Machine-learning estimates, not calculations

At the ML-estimated HSE06 level, Re on Zr's site next to Ti on Zr's site in monoclinic ZrO2 shows a binding energy at E_F = the host's own trapped hole's level of -0.02 eV.

According to ML-HSE06, the Be_Hf-Sr_Hf complex in monoclinic HfO2 has a binding energy (positive if they attract) (Fermi level at the conduction band's bottom) of -0.15 eV.

According to ML-HSE06, a Cl interstitial next to a H_i interstitial in 4H-SiC has a binding energy (positive if they attract) (between neutral defects) of 3.42 eV.

According to surrogate HSE06, the Ga monovacancy and W on the Ga sublattice on neighbouring sites in β-Ga2O3 has a binding energy (positive if they attract) (W_Ga(+2) + v_Ga(-1) → W_Ga–v_Ga(+1)) of 2.59 eV.

According to ML-predicted HSE06, the Nb-on-Ga substitution with a single Li interstitial as its nearest neighbour in wurtzite GaN (P63mc) has a pair binding energy for a Fermi level at the valence band's top of -0.79 eV.

According to estimated HSE06, the Mg_Si-S_N complex in β-Si3N4 has a binding energy (positive if they attract) (Mg_Si(0) + S_N(+1) → Mg_Si–S_N(+1)) of 1.55 eV.

At the ML-estimated HSE06 level, one Li atom in place of a host Al atom paired with a single Na interstitial at nearest-neighbour distance in θ-Al2O3 shows a binding energy (positive if they attract) (Li_Al(-2) + Na_i(+1) → Li_Al–Na_i(-1)) of 1.77 eV.

At the surrogate HSE06 level, a complex of Sb on the Ga site and a K atom at an interstitial site in zinc-blende GaAs shows a pair binding energy at total charge +1 of -0.09 eV.

According to ML-HSE06, C at a site normally held by Al with Hf substituting for Al as its nearest neighbour in wurtzite AlN has a binding energy of the complex formed via C_Al(-3) + Hf_Al(-1) → C_Al–Hf_Al(-4) of 2.67 eV.